Predictions of a model fitted to DFT for possibly hypothetical materials (not simulated directly):

Task: estimate the ML-r²SCAN result for Co4FeNi7 (P-1).
Answer: bulk modulus K 216 GPa

Task: estimate the ML-r²SCAN result for the (001) surface plane of BeCl12Zr6 (P-1).
Answer: valence band maximum below the vacuum level 4.48 eV

Task: estimate the ML-r²SCAN result for Sr2Pt3SbGa4 (P-4m2).
Answer: ω_p 4.30 eV

Task: estimate the ML-r²SCAN result for the (021) surface plane of PdRhSr2 (Pnma).
Answer: surface energy per unit area 0.72 J/m²

Q: What does ML-r²SCAN+rVV10 give for SSb3Y4 (Cmmm)?
A: The estimated band gap E_g is 0.00 eV.

Task: estimate the ML-r²SCAN result for the (11-20) surface plane of AlAu2MgZn (P3m1).
Answer: work function 4.46 eV

Task: estimate the ML-r²SCAN+rVV10 result for the cubic MgS(100)/monoclinic GaTe(20-1) interface (remark: this method failed a lab check).
Answer: W_sep 0.24 J/m²

Task: estimate the ML-r²SCAN+rVV10 result for Bi3Nb2Sc3 (P63/mcm).
Answer: bulk modulus K 96 GPa

Q: What does ML-r²SCAN+rVV10 give for MgCO3·5H2O (P-1)?
A: The bulk modulus K is 34.4 GPa.

Q: What does ML-HSE06 give for scandium-site iron (Fe(Sc)) in scandium sesquisulfide (Sc2S3) (P-1) (remark: further charges may be stable)?
A: The E(-/0) - E_VBM is 0.96 eV.

Task: estimate the ML-HSE06 + spin-orbit coupling result for InP/Hg0.4375Zn0.5625S on GaAs(001) (remark: this method failed a lab check).
Answer: VBO (InP relative to Hg0.4375Zn0.5625S) 0.72 eV

Task: estimate the ML-r²SCAN+rVV10 result for I3LiTl2 (Pnma).
Answer: bulk modulus K 17.0 GPa

Task: estimate the ML-r²SCAN result for amorphous Fe61B11Ni28 (remark: a learned potential made the glass).
Answer: density (d) 7.83 g/cm3

Q: What does ML-r²SCAN give for BeCdSe2 (I-42d) (remark: without LO-TO splitting)?
A: The ω_max(Γ) is 490 cm^-1.

Task: estimate the ML-r²SCAN+rVV10 result for lithium zinc orthosilicate (Li2ZnSiO4) (Pc).
Answer: static ε_r 6.21

Q: What does ML-r²SCAN give for the (110) surface plane of CoS3 (Pm-3n)?
A: The surface energy per unit area is 0.36 J/m².